Estimates from a network trained on simulations for real and hypothetical materials:

We ran ML-r2SCAN+U on CaNbWI6 [Pc] and found that its shear modulus is 6.9 GPa.
We ran ML-DFT (r2SCAN) on Ba4AlSbO8 [Pmm2] (300 K) and found that its isotopically pure lattice thermal conductivity is 2.49 W/(m K).
We ran ML-r2SCAN+rVV10 on Cr6Sn3Te4Se8 [P-3m1] and found that its bulk modulus B0 is 47.0 GPa.
When Sr3Mg12ZnIn3Pt2 [P2/m] is calculated with ML-DFT (r2SCAN), the formation energy per atom is -0.37 eV/atom.
We ran ML-DFT (r2SCAN) on Ca2La5Ge4As2Ru4Pt [R3m] and found that its formation energy per atom is -0.92 eV/atom.
When a GdSi2/InAlAs2(001) Schottky junction is calculated with ML-DFT (r2SCAN), the interfacial energy is -0.43 J m⁻².
We ran ML-HSE06+SOC on the interface of Zn0.75Cd0.25S0.5Te0.5 with GaAs grown on InP(001) (remark: this method failed a lab check) and found that its conduction band offset (GaAs relative to Zn0.75Cd0.25S0.5Te0.5) is -0.49 eV.
When Sr2Ru2GeSi [P4mm] is calculated with ML-DFT (r2SCAN), the bare plasma frequency ωpl is 1.74 eV.
When the CaMoO4(001) (I41/a)/Ga2O3(01-12) (R-3c) interface is calculated with ML-r2SCAN+rVV10 (remark: this method failed a lab check), the work of interfacial separation is 1.58 J m⁻².
When K6Pu3Mg4Hg2Se15 (0 1 0) [P1] is calculated with ML-r2SCAN+rVV10, the surface formation energy is 0.43 J m⁻².
We ran ML-r2SCAN+rVV10 on Sr8Ga4PdPt3 [Amm2] and found that its formation energy per atom is -0.67 eV/atom.
When Zn2PtTe (1 1 4) [I4/mmm] is calculated with ML-r2SCAN+rVV10, the surface formation energy is 0.43 J m⁻².
We ran ML-r2SCAN+rVV10 on amorphous As oxynitride with 40% N (remark: a learned potential made the glass) and found that its mass per unit volume is 4.29 g cm⁻³.
When NaSbSeS (1 0 -2) [P21/m] is calculated with ML-r2SCAN+rVV10, the E_vac − E_VBM is 4.76 eV.
When Zr2NiIr2CuGa2 [P-4m2] is calculated with ML-DFT (r2SCAN), the bare plasma frequency ωpl is 3.75 eV.
We ran ML-r2SCAN+rVV10 on NaPuSe2 [Pnma] (remark: without LO-TO splitting) and found that its highest optical phonon frequency at Γ is 205 1/cm.
We ran ML-r2SCAN with HSE06 band edges on Li incorporated on the Hg sublattice (LiHg) in HgGa4P4Se [R3m] (remark: further charges may be stable) and found that its (0/−) thermodynamic transition level above the valence band edge is 0.03 eV.
When Nb3Al12Co3Cu10Pt20 [Fmmm] is calculated with ML-DFT (r2SCAN), the estimated bandgap is 0.00 eV.
We ran ML-HSE06+SOC on the interface of In0.375Ga0.625As0.6875Sb0.3125 with MgS0.0625Se0.5625Te0.375 grown on GaSb(001) (remark: this method failed a lab check) and found that its valence band offset (In0.375Ga0.625As0.6875Sb0.3125 relative to MgS0.0625Se0.5625Te0.375) is 1.43 eV.
When Pd4BiP10 [R3m] is calculated with ML-DFT (r2SCAN), the bulk modulus B0 is 109 GPa.
When the (31-2) surface of FeNb4O8 [C2/m] is calculated with ML-DFT (r2SCAN), the work function φ is 3.94 eV.
We ran ML-r2SCAN+rVV10 with HSE06 band edges on a film of AlN(10-10) (P63mc) on RuSb2(101) (Pnnm), coincidence cell 2 and found that its valence band offset (AlN relative to RuSb2) is -2.33 eV.
When P in an interstitial position (P_i) in Ti3GeO8 [C222] (in the growth environment that most promotes this defect) is calculated with ML-r2SCAN with HSE06 band edges (remark: further charges may be stable), the midgap formation energy is -2.10 eV.
When the interface of PbSn0.5Ti0.5O3 with NaSbO3 grown on SrTiO3(001) is calculated with an ML model of a dielectric-dependent hybrid+SOC (remark: this method failed a lab check), the valence band offset (PbSn0.5Ti0.5O3 relative to NaSbO3) is 1.68 eV.
When a Cu-on-Ba antisite (CuBa) in BaCuScSe3 [Cmcm] (in the growth environment that most promotes this defect) is calculated with ML-r2SCAN with HSE06 band edges (remark: further charges may be stable), the midgap formation energy is 0.35 eV.
When Ca6Al10PtAu (01-12) [R3] is calculated with ML-DFT (r2SCAN), the surface formation energy is 0.95 J m⁻².
We ran ML-r2SCAN+rVV10 with HSE06 band edges on a film of Rb2HgO2(001) (I4/mmm) on MgAl2C2(10-11) (P-3m1) and found that its valence band offset (Rb2HgO2 relative to MgAl2C2) is -2.49 eV.
When the Bi2Al4O9(100) (Pbam)/Fe3C(010) (Pnma) interface is calculated with ML-r2SCAN+rVV10 (remark: this method failed a lab check), the work of interfacial separation is 1.79 J m⁻².
When Ca3NbO5 [P21/m] is calculated with ML-DFT (r2SCAN), the formation energy per atom is -3.09 eV/atom.
When the BaSiN2(010) (Cmce)/LaN(100) (Fm-3m) interface is calculated with ML-r2SCAN+rVV10 (remark: this method failed a lab check), the work of interfacial separation is 0.61 J m⁻².
We ran ML-r2SCAN+rVV10 on melt-quenched amorphous zinc indium zirconium oxide (Zn0.49In0.3Zr0.21O1.36) (remark: a learned potential made the glass) and found that its mass per unit volume is 5.98 g cm⁻³.
We ran ML-hybrid DFT (HSE06) on a Na self-interstitial (Na_i) in NaBa4Pu3O12 [C2/m] (remark: further charges may be stable) and found that its (+/0) thermodynamic transition level above the valence band edge is 2.42 eV.